At the ML-r2SCAN+U shifted to the HSE06 gap level, Cs3Fe3(BO3)4 [#215] shows a direct absorption onset at α = 1 μm⁻¹ of 4.22 eV. At the ML-r²SCAN level, TiPtSn [#189] shows a Young's modulus of elasticity of 127 GPa. At the ML-r²SCAN level, CaY2Ta2O9 [Cmc21] shows a F_vib including zero-point energy at 600 K of -52 meV atom⁻¹. According to ML-r²SCAN, Ni2PdP2 [#63] has an electronic DOS g(E_F) of 0.412 per eV per atom. According to ML-r²SCAN, Sr2Ge2O4Ru [#62] has a volume dependence of the magnetic moment, ∂ln m/∂ln V of 1.01. According to ML-r²SCAN, Ba2Au4Zn3Sc [#115] has a single-crystal elastic constant C13 of 55 GPa. According to ML-r²SCAN, Sr6Ti3AlIn2 [P4/mmm] has an imaginary part of the interband dielectric function at 1 eV of 28.5. At the ML-r²SCAN level, W2CuTa3B4 [#38] shows a magnetic energy difference ΔE = E_other − E_FM (lowest-energy other order) of -1 meV per magnetic atom.